# Properties predicted by machine learning for materials that may not exist

[ML-RPBE] Ni8PdAu3Rh4O32 in Pmm2, (010) surface: ΔE_OOH* (RPBE) = 4.23 eV
[an ML model of the study of adsorption in HSE06+D4 (starting from r2SCAN's structures)] Er₅S₄ in R-3m, (10-110) surface plane: adsorption energy E_ads of CO calculated using HSE06 with the D4 dispersion correction = -3.44 eV
[ML-r2SCAN] MgS in Fm-3m, (1 0 0) surface plane: S adsorption energy (r2SCAN) = 0.94 eV
[an ML model of the study of adsorption in HSE06+D4 (starting from r2SCAN+rVV10's structures)] Al₇CdGaGeP₁₀ in P2₁/m, (1 0 1) surface plane: adsorption energy ΔE_H calculated with HSE06+D4 = -0.37 eV
[ML-r2SCAN] AgInBi in F-43m, (1 1 0) surface plane: Cl adsorption energy (r2SCAN) = -0.77 eV
[ML-r2SCAN] ZnBe in Pm-3m, (221) surface: r2SCAN E_ad(CO) = -1.09 eV
[an ML model of the study of adsorption in HSE06+D4 (starting from r2SCAN's structures)] SrCdO₂ in Pnma, (0 1 1) surface plane: adsorption energy E_ads of OH calculated using HSE06 with the D4 dispersion correction = 1.00 eV
[ML-RPBE] Pd16Te7 in I-43m, (110) surface: ΔE_C (RPBE) = 3.19 eV
[an ML model of the study of adsorption in HSE06+D4 (starting from r2SCAN's structures)] Sr2LaGa11O20 in Cm, (310) surface: adsorption energy ΔE_H calculated with HSE06+D4 = -0.68 eV
[an ML model of the study of adsorption in HSE06 (starting from r2SCAN's structures)] MgTiCH in P4/mmm, (103) surface: adsorption energy E_ads of OH calculated with the HSE06 hybrid functional = -1.45 eV
[an ML model of the study of adsorption in HSE06+D4 (starting from r2SCAN's structures)] Ti₃RuB₄ in Pm, (1 0 1) surface plane: adsorption energy ΔE_H calculated with HSE06+D4 = -1.30 eV
[ML-r2SCAN] La₃Pt₄Zn₇ in Immm, (1 0 5) surface plane: H adsorption energy (r2SCAN) = -0.41 eV
[ML-RPBE] Sr₂MnGe in Fm-3m, (1 1 0) surface plane: ΔE_O (RPBE) = -1.83 eV
[an ML model of the study of adsorption in HSE06 (starting from r2SCAN's structures)] Cs₄PdO₄ in C2/m, (2 0 -1) surface plane: adsorption energy E_ads of NH₃ calculated with the HSE06 hybrid functional = -0.70 eV
[ML-RPBE] Zr₅C₃N in P6₃/mcm, (11-22) surface plane: ΔE_C (RPBE) = 0.93 eV
[an ML model of the study of adsorption in HSE06 (starting from r2SCAN+rVV10's structures)] La₁₂Al₄Pd₉Pt₆ in Pmn2₁, (1 1 0) surface plane: oxygen adsorption energy calculated with the HSE06 hybrid functional = -2.44 eV
[ML-r2SCAN] Sc₂TaTc₃C₆ in Im-3, (1 1 1) surface plane: H adsorption energy (r2SCAN) = -0.92 eV
[ML-RPBE] NbV8Al2 in C2/m, (010) surface: ΔE_O (RPBE) = -2.58 eV
[ML-BEEF-vdW, on RPBE's structures] DyNiGe in Pnma, (1 0 1) surface plane: energy of adsorption E_ad of hydrogen at the BEEF-vdW level = -0.67 eV
[ML-RPBE] LaCo₆ThS₈ in Pm-3, (2 1 1) surface plane: ΔE_OH* (RPBE) = -0.87 eV
[ML-RPBE] YCo2SbTe3 in P21/m, (001) surface: ΔE_H (RPBE) = 0.22 eV
[ML-RPBE] YScSi in I4/mmm, (3 0 1) surface plane: ΔE_N (RPBE) = -2.23 eV
[ML-RPBE] Ba₃Ni₄Ga₄ in Immm, (0 1 1) surface plane: ΔE_N (RPBE) = -0.26 eV
[ML-r2SCAN] Ta₂C in Pbcn, (3 1 0) surface plane: Cl adsorption energy (r2SCAN) = -2.89 eV
[ML-r2SCAN] Pd6AuSi in C2/m, (31-2) surface: H adsorption energy (r2SCAN) = -0.57 eV
[ML-RPBE] La₃Pd₂Cu in Pnma, (1 0 1) surface plane: ΔE_N (RPBE) = -1.99 eV
[an ML model of the study of adsorption in HSE06 (starting from r2SCAN's structures)] Hf₁₀Ga₅Co₂Rh₃ in R3m, (11-23) surface plane: oxygen adsorption energy calculated with the HSE06 hybrid functional = -3.11 eV
[ML-r2SCAN] CuRh₂S₄ in Fd-3m, (1 0 0) surface plane: r2SCAN E_ad(NH₃) = -1.12 eV
[ML-r2SCAN] BaYNi₂P₂ in P-3m1, (0001) surface plane: r2SCAN E_ad(H₂O) = -0.98 eV
[ML-r2SCAN] HfTi2N2 in C2/m, (111) surface: r2SCAN E_ad(CO) = -3.09 eV
[ML-RPBE] Zr3TiV5Tc2Pd in Cmmm, (130) surface: ΔE_H (RPBE) = -0.94 eV
[an ML model of the study of adsorption in HSE06 (starting from r2SCAN's structures)] In₂TeSe₄ in C2, (1 0 0) surface plane: adsorption energy E_ads of OH calculated with the HSE06 hybrid functional = 1.35 eV